Formula  Space group  Case  Method  Remark  Result
Si0.56Al0.25Sc0.19O1.78 glass  -  -  an ML model of a learned potential  -  density 2.57 g/cm³
sillenite-type Bi12GeO20  -  -  ML-DFT-r2SCAN  without LO-TO splitting  top optical phonon 709 cm⁻¹
a-SiO2/a-HfO2 (oxide layer: 75% Ta + 25% Mg)  -  -  ML-DFT-r2SCAN  a learned potential made the glass; this method failed a lab check; the HfO2 is largely crystalline  threshold shift -0.155 V
Mo6InBi  Pm-3, No. 200  (211) surface plane  ML-DFT-r2SCAN  -  surface energy 2.08 J/m²